Machine-learning estimates, not calculations

Formula  Theory  Work of separation per unit area [J m⁻²]
hexagonal HfB₂(101̄1) grown on γ′-Cu₃Al(100)  ML-estimated r2SCAN+rVV10  3.25